Properties predicted by machine learning for possibly hypothetical materials (not first-principles results).

At the ML-r²SCAN+rVV10 level, Ba₂ScGaSe₅ (barium scandium gallium selenide) [Cmc2₁, orthorhombic] (remark: without LO-TO splitting) shows a maximum zone-center phonon frequency (no LO-TO splitting) of 306 cm⁻¹.
According to ML-DFT (PBEsol), the Zr-V-Fe-Ga compound Zr₄VFe₆Ga [P1, triclinic] has a formation energy per atom of -0.30 eV/atom.
According to ML-DFT (r2SCAN), Cr₇Ru₆B₈ (chromium ruthenium boride) [Cmce, orthorhombic] has a predicted bandgap of 0.00 eV.
According to ML-r²SCAN with HSE06 band edges, Si vacancy in BaSi(AsO4)2 [C2/m] (in the growth that favours it most) (remark: further charges may be stable) has a midgap formation energy of 6.02 eV.
At the ML-r²SCAN+rVV10 level, ordered W₀.₇₅Mo₀.₂₅S₂ [P-6m2, hexagonal] shows a predicted bandgap of 1.02 eV.
At the ML-hybrid DFT (HSE06) level, amorphous Al55Si30La15 oxide (remark: a learned potential made the glass) shows a predicted electronic band gap taking tail states into account of 5.53 eV.
At the ML-r²SCAN+rVV10 level, non-crystalline Ta₀.₆₄Ti₀.₁₆Nb₀.₁₄Zr₀.₀₆O₂.₃₉ (remark: a learned potential made the glass) shows a density of 6.51 g/cm3.
According to ML-r²SCAN+D4, GeIrTe [Pbca] has an incompressibility of 140 GPa.
At the ML model of the study of adsorption in HSE06 (starting from r²SCAN's structures) level, the (101) surface of Sc-Ti-Mn compound ScTi₄Mn₂ [I4/mmm, tetragonal] shows an adsorption energy E_ads of H₂O calculated with the HSE06 hybrid functional of -0.94 eV.
According to ML-r²SCAN+rVV10, MgF₂ (magnesium fluoride) [P1, triclinic] has an electron effective mass m* of 0.56 m_0.
According to ML-r²SCAN+rVV10 with HSE06 band edges, YAlO₃(110) [Pnma] grown on ZnSb₂O₆(100) [P4₂/mnm] has a valence band offset (YAlO₃ relative to ZnSb₂O₆) of 0.22 eV.
At the ML-DFT (r2SCAN) level, Zr₁₂Li₃O₈N₈ [R-3m, rhombohedral] shows a predicted bandgap of 0.00 eV.